Estimates, from a fitted model

For each compound: ML-estimated forbidden gap [eV]; ML-estimated formation energy [eV/atom]; ML-estimated static relative permittivity; ML-estimated dielectric constant ε_∞; ML-estimated thermal conductivity κ [W/(m K)]
SnGa₂Li₂S₆ 3.1, -1.00, 8.6, 4.8, 2.45
MoNa₂O₃Se 2.7, -1.82, 7.0, 3.5, 1.50
LaNW₂O₈ 3.5, -2.28, 11.9, 4.1, 1.73
Ga0.4Ag0.6Nd5S8 2.3, -2.13, 20.1, 7.2, 1.06
monoclinic P₀.₈₅As₀.₁₅PbSe₃ (#14) 1.7, -0.32, 26.6, 9, 0.64
EuRbBr₃ 3.0, -2.26, 6.4, 2.8, 0.83
KH₀.₈₁F₀.₁₉ 5.2, -0.76, 7.1, 2.4, 2.74
Ge₀.₀₁Pb₀.₉₉S 0.43, -0.51, 217, 18, 2.07
Ga0.9In0.1B2P3 2.0, -0.38, 10.7, 9, 34.1
Tm2CrAlO6 3.7, -3.47, 15.1, 4.0, 3.38
BiCsBaSe₃ 1.3, -1.29, 19.7, 6.5, 0.417
tetragonal AgGaZn₂O₄ (#121) 2.1, -1.57, 9.1, 3.9, 3.76
Ga₃.₉₉In₀.₀₁Cu₂Te₇ 1.1, -0.39, 12.2, 10, 4.19
Cd2ErCl7 5.4, -1.82, 7.7, 3.2, 0.84
In₂NaTe₃Br 1.7, -0.71, 12.1, 6.4, 0.54
BiRb₃Te₃ 1.3, -0.89, 9.0, 5.3, 0.52